# Values estimated by a neural network for materials that may not exist

ML-r²SCAN gives the (1 1 3) surface plane of Sn3Pd5Sr (space group Cmcm) a surface energy γ of 1.01 J/m².